Estimates, from a fitted model

For each compound: ML-estimated atomic volume [Å³]; ML-estimated Debye temperature θ_D [K]; ML-estimated isotropic shear modulus [gigapascals]; ML-estimated coefficient of linear thermal expansion [10⁻⁶ K⁻¹]; ML-estimated formation enthalpy [eV/atom]
Cl$_{6}$CsFe$_{3}$O$_{6}$Se$_{2}$: 20.8 215 12.2 19 -1.3
B$_{2}$Lu$_{2}$O$_{10}$Rb$_{2}$Te: 13.30 387 50 11 -2.7
MgP$_{2}$: 22.4 412 24.9 4.2 -0.53
C$_{2}$CoN$_{4}$NaO$_{2}$: 14.82 304 12.3 19 -0.37
Mo$_{3}$O$_{16}$Rb$_{2}$Si$_{3}$: 14.62 381 33.6 14 -2.4
PrRu3C2: 13.51 397 88 7.6 -0.22
BaMn$_{0.01}$Zn$_{0.99}$Ga: 28.6 186 15.0 20 -0.37
FO$_{4}$RhSe: 12.81 335 33.3 13 -1.0
EuKSe2: 29.5 195 17.7 19 -1.8
Se$_{3}$TaTl: 25.6 149 16.4 15 -0.73
LaRu: 23.2 177 24.0 10 -0.23
Cl$_{4}$H$_{9}$I$_{3}$O$_{4}$W$_{3}$: 18.23 158 7.6 25 -0.9
Er$_{2}$FeLa$_{2}$O$_{7}$: 13.61 376 61 9 -3.4
CsO$_{12}$Te$_{2}$V$_{3}$: 14.90 297 24.7 15 -2.0
triclinic F$_{6}$FeGe [P$\bar{1}$]: 12.54 352 25.4 22 -2.6
Cl$_{10}$FeLa$_{6}$: 29.0 205 14.5 20 -2.3
AgF$_{11}$INb$_{3}$O$_{5}$: 15.07 230 13.5 19 -2.5
Sr$_{0.91}$Y$_{0.054}$Al$_{0.006}$TiO$_{3}$: 11.91 526 105 10 -3.5
In$_{2}$TbW: 21.8 246 49.2 11 -0.25
B$_{5}$H$_{2}$NaO$_{9}$: 9.86 476 24.6 23 -2.3
BaIr$_{2}$Mg$_{10}$: 22.6 281 27.2 17 -0.21
AlBr$_{3}$O$_{2}$S: 25.8 159 6.5 25 -1.4
O$_{3}$P$_{2}$S$_{3}$Zn: 19.48 265 12.9 14 -1.4
F$_{12}$FeK$_{3}$SrV: 15.09 319 19.5 19 -3.2
Ge$_{3}$Ru: 16.47 374 71 11 -0.20
C$_{4}$CsLiNiO$_{4}$: 16.00 302 18.2 19 -1.1
As$_{4}$Ge$_{2}$Yb$_{3}$: 22.1 231 34.6 13 -0.9
NbFeS2: 16.05 349 52 13 -0.9
orthorhombic Ba$_{2}$FeO$_{5}$Sb [Pnma]: 15.22 347 45.5 10 -2.4
NdBiCu2O2I2: 21.6 184 19.3 17 -1.4
DyLi$_{0.08}$Ni$_{1.92}$P$_{2}$: 14.01 413 82 13 -1.0
Bi$_{2}$ISe$_{4}$Tb: 29.1 173 18.2 16 -0.9